Surrogate-model predictions for real and hypothetical materials.

compound & symmetry & system & theory & direction-averaged surface stress (tensile positive) [N/m] \\
\hline
LaCrOSe2 & Pnma & (100) surface & ML-DFT (r2SCAN) & 0.76 \\
tetragonal Hg2BaP2(411) surface & I4/mmm, #139 & - & ML-DFT (r2SCAN) & 0.47 \\
monoclinic AlAgTeS(010) surface & Cc, #9 & - & ML-DFT (r2SCAN) & 0.49 \\
tetragonal Zn2Rh2Si(112) surface & P4/mbm, #127 & - & ML-DFT (r2SCAN) & 2.17 \\
BiMoO4F & P4/nmm & (001) surface & ML-r2SCAN+U & 0.65 \\
Ba2Sr2Fe3C5 & C2/m & (20-1) surface & ML-DFT (r2SCAN) & 0.55 \\
orthorhombic LaSbAs3Ru4Au2(011) surface & Pmmn, #59 & - & ML-DFT (r2SCAN) & 1.39 \\
monoclinic CdZn2SiTe2As2(001) surface & C2, #5 & - & ML-r2SCAN+rVV10 & 0.58 \\
monoclinic BaTeO4 (barium tellurate) & P21/c, #14 & (001) slab & ML-DFT (r2SCAN) & 0.34 \\
monoclinic TcO2Br3(001) surface & P21/c, #14 & - & ML-r2SCAN+rVV10 & 0.01 \\
orthorhombic TaInSr4O8(131) surface & Cmmm, #65 & - & ML-DFT (r2SCAN) & 0.63 \\
Al3Pd & P-4m2 & (111) surface & ML-DFT (r2SCAN) & 1.78 \\
orthorhombic Sn2Au(001) surface & Cmce, #64 & - & ML-DFT (r2SCAN) & 0.49 \\
rhombohedral Sc7YRa6O18(10-14) surface & R-3m, #166 & - & ML-DFT (r2SCAN) & 1.43 \\
MgCoRhIr & F-43m & (110) surface & ML-DFT (r2SCAN) & 2.36 \\
cubic Ag2RhLi(110) surface & Fm-3m, #225 & - & ML-DFT (r2SCAN) & 1.13 \\
CaY3Zn4 & P-3m1 & (10-13) surface & ML-DFT (r2SCAN) & 0.93 \\
orthorhombic In2Y(101) surface & Imma, #74 & - & ML-DFT (r2SCAN) & 1.06 \\
orthorhombic GeAs2 (germanium diarsenide) & Pbam, #55 & (010) slab & ML-r2SCAN+rVV10 & 0.15 \\
BaAuP & P63/mmc & (10-10) surface & ML-r2SCAN+rVV10 & -0.16 \\
monoclinic CuIr2Y4(100) surface & C2, #5 & - & ML-DFT (r2SCAN) & 0.98 \\
V2Al & P-31m & (0001) surface & ML-DFT (r2SCAN) & 1.03 \\
orthorhombic Ag3CoZr6C2(001) surface & Cmcm, #63 & - & ML-DFT (r2SCAN) & 1.26 \\
tetragonal RhSrP3(100) surface & I4mm, #107 & - & ML-DFT (r2SCAN) & 0.99 \\